Mn2Rh: ML-estimated formation enthalpy = -0.43 eV/atom
Zr2.72Ni2Sn0.28 (P42/mnm): ML-estimated hardness = 978 HV
Sm2CrO4F: ML-estimated average atomic volume = 12.43 Å³
SnH5CI1.37Br1.63N2: ML-estimated electron affinity = 3.58 eV